formula	symmetry	method	spectral width of the hyperbolic regime [eV]
Ca₈Co₂Au₃	Cmmm	ML-DFT-r2SCAN	0.000
ZnRu2	P63/mmc	ML-DFT-r2SCAN	0.000
LaIr₂GaC	Cmcm	ML-DFT-r2SCAN	0.000
La8Mg2ZnGaIr4	P-3m1	ML-DFT-r2SCAN	0.000
SrRhInGa₂	I4̄m2	ML-DFT-r2SCAN	0.000
Mg₃AuAl₃Ta₂	P6̄2m	ML-DFT-r2SCAN	0.000
Hf₁₀Zr₁₄V₃Ga₃N₁₆	Cmmm	ML-DFT-r2SCAN	0.000
Ba₅Ca	P4/mmm	ML-DFT-r2SCAN	0.000
Sc₅Zn₄Ge₂	C2/m	ML-DFT-r2SCAN	0.000
Zr₁₀Al₁₀Zn₆Ir₉	R3̄m	ML-DFT-r2SCAN	0.000
Mn₃Fe₃SbN₂	P4mm	ML-DFT-r2SCAN	0.000
AgZr3O12	P4/mmm	ML-DFT-r2SCAN	0.335
Ta₂PdTe₆	Pmm2	ML-DFT-r2SCAN	0.013
Hf₄Al₄GePd₅	Pmmn	ML-DFT-r2SCAN	0.000
CaPt₃AuB	P6/mmm	ML-DFT-r2SCAN	0.000
MgAu₄InSn₆	P4̄2m	ML-DFT-r2SCAN	0.000